A fitted model's guesses for possibly hypothetical materials (not first-principles results):

Calculations on an amorphous SiO₂–HfO₂ dielectric stack incorporating a layer of Ge–Nb–O with cation fractions of 75% Ge and 25% Nb with ML-r2SCAN (remark: a learned potential made the glass; this method failed a lab check; the HfO2 is largely crystalline) yield a Vth change of -0.105 V.
With ML-r2SCAN, we obtain for amorphous SiO2/HfO2 with an oxide layer of 75% Pm and 25% Sr (remark: a learned potential made the glass; this method failed a lab check; the HfO2 is largely crystalline) a Vth change of -0.748 V.